# Approximate values from a learned model for real and hypothetical materials

ML-r²SCAN+rVV10 gives K6CoTe4 [P6_3mc, no. 186] a vibrational Helmholtz free energy at 298 K of -64 meV per atom.
ML-r²SCAN+rVV10 gives LiAuCl4 [P2_1/c, no. 14] a vibrational Helmholtz free energy at 298 K of -23 meV per atom.
ML-r²SCAN+rVV10 gives PdGeSe3 [C2/m, no. 12] a vibrational Helmholtz free energy at 298 K of -30 meV per atom.
ML-r²SCAN+rVV10 gives CoPt2Se6 [C2/m, no. 12] a vibrational Helmholtz free energy at 298 K of -21 meV per atom.
ML-DFT (r2SCAN) gives Rh3GaC [Pm-3m, no. 221] a vibrational Helmholtz free energy at 298 K of -7 meV per atom.
ML-DFT (r2SCAN) gives Sr3Cu2H12 [P-3m1, no. 164] a vibrational Helmholtz free energy at 298 K of 120 meV per atom.
ML-DFT (r2SCAN) gives CrTi2O7 [P-1, no. 2] a vibrational Helmholtz free energy at 298 K of 50 meV per atom.
ML-DFT (r2SCAN) predicts that LaHo7HO8F7 [P-3m1] has a vibrational Helmholtz free energy at 298 K of 28 meV per atom.